All results below come from a machine-learned surrogate that estimates what the named method would give; none is a calculation or measurement. Some random noise has been added.

When interstitial vanadium at the W5Si3/Si(111) interface (remark: an idealized interface) is treated with ML-r2SCAN, the energy of segregation (dopant at the optimal interface site minus dopant in the semiconductor) is -2.5 eV.
If you need the pair binding energy (energy of the isolated neutral defects minus that of the neutral pair) for substitutional S on the O site and one Mo atom in place of a host Ge atom in adjacent positions in the GeO2 (P42/mnm) lattice, ML-HSE06 gives 0.9 eV.
Our ML-r2SCAN estimate of the relaxed interfacial work of separation for an overlayer of In(101) on Ti-ended Ti5Si3(0001) (Mn5Si3 structure) with 9.1 atoms/nm² of Zr at the buried interface (remark: not checked against measurements) is about 2.5 J/m2.
Within the ML-r2SCAN approximation, the segregation energy for one vanadium atom in an interstitial position at the buried interface of Nb2Se3 (relaxed from COD 2107255)-covered Si(110) (remark: an idealized interface) takes the value -1.4 eV.
Based on ML-HSE06, the association energy (energy released on pairing, with all species neutral) for a pair of adjacent defects in zinc-blende GaP comprising Sb on the P sublattice and interstitial B is estimated at about 0.8 eV.
Our ML-r2SCAN estimate of the relaxed film-substrate work of separation for MgSiN2(100) (β-NaFeO2 structure) coated with Ba(110), with F at an areal density of 7.3 nm^-2 at the boundary (remark: not checked against measurements) is 1.2 J/m².
We consider Ag(111) bonded to Ta-ended ε-TaN-type TaN(0001) with 4.3e14 H atoms per square centimetre in between (remark: this method has passed no lab check, and failed one on pairs that react), for which the ML-r2SCAN+rVV10 relaxed separation work is 2.62 J/m2.
When the Cu(111)/In2O3(0001) (corundum structure) junction incorporating Si at 0.62 monolayer coverage (remark: not checked against measurements) is treated with ML-r2SCAN, the separation energy per unit area (after relaxation, impurity kept on the side that minimizes the energy) is 1.9 J/m2.
As for Sb on the Al sublattice and Cl on the N sublattice in adjacent positions in the wurtzite AlN lattice, the neutral-pair binding energy with ML-HSE06 comes out at about 0.51 eV.
The predicted work of adhesion (energy per area to part the interface into relaxed surfaces, leaving the impurity where the energy is lower) for Zn(0001) on C-ended tungsten carbide-type WC(0001) with 9.8e14 F atoms per square centimetre trapped beneath the film (remark: this method has passed no lab check, and failed one on pairs that react), using ML-r2SCAN+rVV10, is 2.3 J/m2.
Note on the Cl interstitial and a single Be vacancy side by side in BeO (P63mc): binding energy (neutral pair relative to its separate neutral parts, positive if bound) with ML-HSE06 is 6.8 eV.
In the ML-r2SCAN description of the La(111)-on-B-ended CuAl2-type Ta2B(001) interface carrying N impurities at 5.2e14 cm⁻² (remark: not checked against measurements), the interfacial work of separation (both surfaces relaxed, impurity retained by the one that binds it more strongly) is 1.9 J/m².
In ML-HSE06, the pair dissociation energy (energy needed to split the neutral pair into isolated neutral defects) associated with substitutional Bi immediately neighbouring Nb on the Ge sublattice in germanium is 0.66 eV.
Method: ML-HSE06; property: interstitial trapping energy (energy before capture minus energy after, neutral charge states throughout); structure: the Ru_i defect held at a vacancy with three C on neighbouring lattice sites in Si; value: about 2.8 eV.
The binding energy (separated minus paired, all defects neutral) obtained with ML-HSE06 for α-Al2O3 containing Nb on the Al sublattice and interstitial Fe as nearest neighbours is 0.7 eV.
